A fitted model's guesses for real and hypothetical materials (not first-principles results)

CaAl2 on ZnO(000-1)
functional: ML-r²SCAN with HSE06 band edges
remark: this method failed a lab check
electron barrier height: -0.14 eV